Output of a DFT surrogate for known or invented materials (not first-principles results)

formula; space group; case; functional; remark; result
Sn(100)/Sc2Si2O7(111) interface; -; -; ML-r²SCAN+rVV10 with HSE06 band edges; -; barrier height ΦBn 2.20 eV
Sr2Pt4HgAs3; P-4m2; -; ML-DFT (r2SCAN); -; formation energy -0.74 eV/atom
TaZn2GaPd7; P21/c, no. 14; -; ML-DFT (r2SCAN); -; formation energy -0.49 eV/atom
RbCsLaNbO5; P4/nmm; -; ML-DFT (r2SCAN); -; optical dielectric constant 3.46
Mg2MnNb2O8; C2/c; (201) surface; ML-r²SCAN+U; -; surface formation energy 1.15 J/m2
Al0.25Ga0.75Sb/GaSb on InAs(001); -; -; ML-HSE06 + SOC; this method failed a lab check; conduction band offset ΔEc (positive if lower in Al0.25Ga0.75Sb) -0.19 eV
Fm-3m PbTe(100) on I41/a BaMoO4(001); -; -; ML-r²SCAN+rVV10 with HSE06 band edges; -; valence band offset ΔEv (positive if lower in BaMoO4) 3.65 eV
C69H31 glass (2.707 g/cm3); -; -; ML-r²SCAN+rVV10; a learned potential made the glass; ΔEf 0.36 eV/atom
Sc3ZrMo2; P4/mmm, no. 123; -; ML-DFT (r2SCAN); -; plasma energy 4.08 eV
Ru(0001)/TiB(210) interface; -; -; ML-r²SCAN+rVV10; this method failed a lab check; interfacial work of separation 5.03 J/m2
GaAs(100) covered by TiAl2; -; -; ML-DFT (r2SCAN); -; energy per unit interface area 0.86 J/m2
AlHf3N4; C2/m; (31-1) surface; ML-DFT (r2SCAN); -; work function 2.18 eV
Ba2TiTa2MoO12; P3, no. 143; -; ML-hybrid DFT (HSE06); without LO-TO splitting; top zone-centre optical mode 857 cm^-1
NaCu2O4; I41/a, no. 88; -; ML-r²SCAN+U; -; bulk elastic modulus 78 GPa
In0.5625Al0.4375As0.0625P0.9375/In0.9375Ga0.0625P heterojunction on GaAs(001); -; -; ML-HSE06 + SOC; this method failed a lab check; conduction band offset ΔEc (positive if lower in In0.5625Al0.4375As0.0625P0.9375) -0.40 eV
SiPSe3; Imm2; -; ML-DFT (r2SCAN); -; r2SCAN-BTE orientationally averaged lattice thermal conductivity at 300 K in the isotopically pure limit 2.79 W m⁻¹ K⁻¹
Ho4MgGa6Al6; Im-3m, no. 229; -; ML-r²SCAN, quasi-harmonic to first order; -; mean linear thermal expansion coefficient at 300 K from r2SCAN 15.3 ppm/K
CrCl3·6H2O; R-3c, no. 167; -; ML-r²SCAN+U; -; bulk elastic modulus 20.7 GPa
Bi(0001)/BeO(10−10) interface; -; -; ML-r²SCAN+rVV10 with HSE06 band edges; -; barrier height ΦBn 5.29 eV
amorphous Zn0.8Ta0.2O1.3/SiGe3 interface; -; -; ML-r²SCAN with hybrid band edges; "a learned potential made the glass; this method failed a lab check"; electron tunneling barrier 0.59 eV
CdS(10-10) covered by ZrGe2; -; -; ML-DFT (r2SCAN); -; energy per unit interface area -0.50 J/m2
LaMg7Mn6O14; R-3, no. 148; (12-32) face; ML-DFT (r2SCAN); -; E_vac − E_VBM 3.11 eV
amorphous SiO2/HfO2 interface modified by an oxide layer of 75 at.% Tb and 25 at.% La on a cation basis; -; -; ML-DFT (r2SCAN); "a learned potential made the glass; this method failed a lab check; the HfO2 is largely crystalline"; Vth shift -0.477 V
amorphous Al0.9Ge0.1O1.55/3C-SiC interface; -; -; ML-r²SCAN with hybrid band edges; "a learned potential made the glass; this method failed a lab check"; electron tunneling barrier 2.08 eV
Cs2Si3Ag4As6; I4/mcm; O on As's site; ML-hybrid DFT (HSE06); further charges may be stable; E(1-/0) - E_VBM 0.60 eV
Ba0.5Pb0.5TiO3/Ba0.5Sr0.5HfO3 heterojunction on SrSnO3(001); -; -; an ML model of a dielectric-dependent hybrid + SOC; this method failed a lab check; valence band offset ΔEv (positive if lower in Ba0.5Sr0.5HfO3) 1.25 eV
YScSe2S6F2; R-3m; -; ML-DFT (r2SCAN); -; optical dielectric constant 5.30
cubic Gd3Ga5O12(110) covered by bcc V(110); -; -; ML-r²SCAN+rVV10; this method failed a lab check; interfacial work of separation 3.13 J/m2
Cs2MgSnS4; I-42m, no. 121; (001) face; ML-DFT (r2SCAN); -; E_vac − E_VBM 3.88 eV
Ca5MgIn4; P4/mmm, no. 123; (110) face; ML-DFT (r2SCAN); -; work function 3.24 eV
Hf2Zr2Co2In5; Pnma, no. 62; -; ML-DFT (r2SCAN); -; predicted band-gap energy 0.00 eV
Y4InSi3; Pmm2, no. 25; -; ML-DFT (r2SCAN); -; G 58 GPa